Surrogate-model predictions

Q: What does ML-predicted r2SCAN+rVV10 give for a C2/m Pt<sub>3</sub>Si(110)/Fm-3m Pd(100) junction?
A: The interfacial work of separation is 3.61 J m⁻².

Q: What does ML-predicted r2SCAN+rVV10 give for Fm-3m CaO(100) on I-42d AgGaSe2(103)?
A: The interfacial work of separation is 0.53 J m⁻².